* Mg3Cu4Ga4 (Immm): ML-r²SCAN real dielectric function ε1(633 nm) -17
* Sr9Si4Ge8As18 (Pca21, no. 29): ML-r2SCAN + spin-orbit coupling r2SCAN+SOC band gap 0.8 eV
* Rb6ICl5 (Im-3m, no. 229): ML-r2SCAN+rVV10 ωLO,max at Γ 176 cm-1
* Ag2HgGeTe2S2 (Fmm2): ML-r2SCAN+rVV10 cohesive energy 2.9 eV/atom
* Sr8Si3Pd6Ru (Aea2): ML-r²SCAN reflectance at the dip 39 %
* SCoO2Cl (P4mm, no. 99): ML-r²SCAN e⁻ polaron eff. mass 7 m_0
* Y2Sc4Ga18SnPt2 (Fm-3m, no. 225): ML-r²SCAN Debye sound velocity vD 2.9 km s⁻¹
* Y2CoTiO6 (P21/c, no. 14), at T = 300 K: ML-r2SCAN+U frequency ω at which the normalized cumulative κL reaches 50% 68 cm-1